# Surrogate-model predictions for materials that may not exist

Calculations on the (130) surface of NiMn3Ge4O16 [Immm] with ML-r²SCAN+U yield a surface energy of 1.24 J m⁻². Calculations on a neutral N vacancy in Zr4TaN5 [R-3m] (N-rich) with ML-r²SCAN yield an E<sub>f</sub> of 2.44 eV. Calculations on Mg on Li's site in LiTa(BO3)2 [R-3] (in the growth that favours it most) with ML-r²SCAN with HSE06 band edges (remark: further charges may be stable) yield a formation energy ΔE<sub>f</sub> with the Fermi level at the center of the bandgap of -0.97 eV. With ML-r²SCAN, we obtain for a (321)-oriented Ag<sub>3</sub>Mg<sub>5</sub> surface [I4/mcm] an E<sub>vac</sub> − E<sub>F</sub> of 3.84 eV. With ML-r²SCAN, we obtain for Ba<sub>4</sub>In<sub>2</sub>Mg [R-3m] a plasma frequency ω<sub>p</sub> of 1.83 eV. With ML-r²SCAN, we obtain for Zr4Ge3Si [Pmm2] an elastic shear modulus of 81 GPa. Calculations on Cs<sub>5</sub>LuPd<sub>2</sub>S<sub>2</sub>Se<sub>4</sub> [P2<sub>1</sub>] with ML-r²SCAN+rVV10 yield a conduction-band effective mass of 1.64 mₑ. With ML-r²SCAN+rVV10 with HSE06 band edges, we obtain for monolayer SnS2 on Pt3Sn(111) (remark: this method failed a lab check) a Schottky barrier height for electrons of 0.20 eV. Calculations on a neutral Si vacancy in SiO2 [P42/mnm] (Si-rich) with ML-r²SCAN yield an E<sub>f</sub> of 14.94 eV. Calculations on LaTiNb2TeO5 [P1] with ML-HSE06 with spin-orbit coupling where it matters, averaged at 300 K yield a HSE06 mean hole effective mass m<sub>h</sub>* of 1.24 mₑ. With ML-r²SCAN+rVV10 with HSE06 band edges, we obtain for interstitial Te (Te<sub>i</sub>) in ordered Cd<sub>0.5</sub>Zn<sub>0.5</sub>Te [I-42d] (remark: further charges may be stable) a (0/1-) level relative to the valence band maximum of 1.70 eV. With ML-r²SCAN, we obtain for a (010)-oriented In<sub>2</sub>O<sub>16</sub>P<sub>4</sub>Sr<sub>3</sub> surface [P2<sub>1</sub>/c] an IP of 6.49 eV. Calculations on Se<sub>52</sub>As<sub>30</sub>Si<sub>12</sub>Te<sub>6</sub> glass with ML-HSE (remark: a learned potential made the glass) yield a predicted band gap (tail states excluded) of 2.28 eV. Calculations on Hf<sub>2</sub>N<sub>3</sub>Pt [P-3m1] with ML-GGA-PBEsol yield a compression modulus of 238 GPa. With ML-r²SCAN, we obtain for a (201)-oriented Al<sub>5</sub>NiRh<sub>6</sub> surface [Cmmm] an E<sub>vac</sub> − E<sub>F</sub> of 4.71 eV. With ML-r²SCAN+rVV10 with HSE06 band edges, we obtain for the Ta<sub>2</sub>Se/SnS<sub>2</sub> monolayer contact (remark: this method failed a lab check) a Schottky barrier height for electrons of 0.20 eV.